| Formula | Symmetry | Theory | Remark | Estimated Eg [eV] |
|---|---|---|---|---|
| BaSrB4S8 | No. 44 | ML-r2SCAN+rVV10 | - | 2.81 |
| Cs4K2P4W | No. 29 | ML-r2SCAN+rVV10 | - | 1.00 |
| C8H6N6NiZn | No. 15 | ML-r2SCAN+rVV10 | - | 3.40 |
| Sc2FSi2 | No. 127 | ML-r2SCAN | - | 0.00 |
| Sr2Ni5B4 | No. 12 | ML-r2SCAN | - | 0.00 |
| ScPd6Al | No. 123 | ML-r2SCAN | - | 0.00 |
| Ti3Al5Cr2Si3Ge2 | No. 12 | ML-r2SCAN | - | 0.00 |
| Na2HfS3 | No. 97 | ML-r2SCAN+rVV10 | - | 2.28 |
| Na2BaPb2TeSe3 | No. 160 | ML-r2SCAN+rVV10 | - | 1.68 |
| Li2NdFeOSeS | P4/nmm | ML-r2SCAN+rVV10 | 4f levels left out | 0.32 |
| La2TiS5 | No. 62 | ML-r2SCANh | - | 1.75 |
| Cr2Pd3PtRh18 | No. 20 | ML-r2SCAN | - | 0.00 |